Output of a DFT surrogate for real and hypothetical materials:

PbCuAsO$_4$ (space group P-1), T = 300 K | ML-r2SCAN+U | lattice contribution to the thermal conductivity with 100 nm grains: 1.33 W m⁻¹ K⁻¹
C$_{10}$H$_{18}$O$_4$Sn$_2$ (space group P-1), T = 300 K | ML-r2SCAN meta-GGA | lattice contribution to the thermal conductivity with 100 nm grains: 1.30 W m⁻¹ K⁻¹
Mg$_4$Be$_9$ZnSe$_{14}$ (space group P2$_1$3), T = 300 K | ML-r2SCAN meta-GGA | lattice contribution to the thermal conductivity with 100 nm grains: 5.2 W m⁻¹ K⁻¹
MgZnSe$_2$ (space group Pmc2$_1$), T = 300 K | ML-r2SCAN meta-GGA | lattice contribution to the thermal conductivity with 100 nm grains: 5.7 W m⁻¹ K⁻¹
Be$_2$InAlS$_4$ (space group I-42m), T = 300 K | ML-r2SCAN meta-GGA | lattice contribution to the thermal conductivity with 100 nm grains: 3.82 W m⁻¹ K⁻¹
Nd2SnS5 (space group Pbam), at 300 K | ML-r2SCAN meta-GGA | lattice contribution to the thermal conductivity with 100 nm grains: 2.14 W m⁻¹ K⁻¹
Pb$_5$La$_2$S$_8$ (space group C2/m), T = 300 K | ML-r2SCAN+rVV10 | lattice contribution to the thermal conductivity with 100 nm grains: 0.79 W m⁻¹ K⁻¹
Mg$_3$Be$_5$Zn$_2$S$_{10}$ (space group P1), T = 300 K | ML-r2SCAN meta-GGA | lattice contribution to the thermal conductivity with 100 nm grains: 6.1 W m⁻¹ K⁻¹
Gd3CrO6 (space group R-3), at 300 K | ML-r2SCAN+U | lattice contribution to the thermal conductivity with 100 nm grains: 5.1 W m⁻¹ K⁻¹
La$_2$S$_3$ (space group Pnma), T = 300 K | ML-r2SCAN+rVV10 | lattice contribution to the thermal conductivity with 100 nm grains: 2.01 W m⁻¹ K⁻¹
SrCr$_2$SnO$_6$ (space group R3), T = 300 K | ML-r2SCAN+U | lattice contribution to the thermal conductivity with 100 nm grains: 5.3 W m⁻¹ K⁻¹
Tl$_2$Te$_2$Se (space group Cc), T = 300 K | ML-r2SCAN+rVV10 | lattice contribution to the thermal conductivity with 100 nm grains: 0.330 W m⁻¹ K⁻¹
Y$_2$CaSe$_4$ (space group Fd-3m), T = 300 K | ML-r2SCAN+rVV10 | lattice contribution to the thermal conductivity with 100 nm grains: 2.26 W m⁻¹ K⁻¹
ZnOI$_2$ (space group Pban), T = 300 K | ML-r2SCAN+rVV10 | lattice contribution to the thermal conductivity with 100 nm grains: 0.85 W m⁻¹ K⁻¹
Ge$_3$WSe$_8$ (space group Cm), T = 300 K | ML-r2SCAN+rVV10 | lattice contribution to the thermal conductivity with 100 nm grains: 3.40 W m⁻¹ K⁻¹
Al$_6$Se$_7$ (space group P2$_1$/m), T = 300 K | ML-r2SCAN+rVV10 | lattice contribution to the thermal conductivity with 100 nm grains: 1.37 W m⁻¹ K⁻¹
BeZnGe$_2$N$_4$ (space group I-42m), T = 300 K | ML-r2SCAN meta-GGA | lattice contribution to the thermal conductivity with 100 nm grains: 23.2 W m⁻¹ K⁻¹
H$_{14}$C$_{12}$SN$_2$O (space group P2$_1$2$_1$2$_1$), T = 300 K | ML-r2SCAN meta-GGA | lattice contribution to the thermal conductivity with 100 nm grains: 1.17 W m⁻¹ K⁻¹
Cs$_3$Ti$_3$Cu$_4$Te$_3$S$_6$ (space group P1), T = 300 K | ML-r2SCAN+rVV10 | lattice contribution to the thermal conductivity with 100 nm grains: 0.80 W m⁻¹ K⁻¹
Ag$_6$CrPtO$_8$ (space group I4$_1$/amd), T = 300 K | ML-r2SCAN meta-GGA | lattice contribution to the thermal conductivity with 100 nm grains: 1.13 W m⁻¹ K⁻¹
Rb$_5$Al$_5$Bi$_2$Au$_2$Se$_8$ (space group P-42m), T = 300 K | ML-r2SCAN+rVV10 | lattice contribution to the thermal conductivity with 100 nm grains: 0.410 W m⁻¹ K⁻¹
Sr$_7$Li$_7$MgSb$_7$P$_2$ (space group P-1), T = 300 K | ML-r2SCAN meta-GGA | lattice contribution to the thermal conductivity with 100 nm grains: 1.22 W m⁻¹ K⁻¹
Sr2NiN2 (space group I4/mmm), at 300 K | ML-r2SCAN meta-GGA | lattice contribution to the thermal conductivity with 100 nm grains: 6.2 W m⁻¹ K⁻¹
LaGaP4 (space group P21/m), at 300 K | ML-r2SCAN meta-GGA | lattice contribution to the thermal conductivity with 100 nm grains: 2.82 W m⁻¹ K⁻¹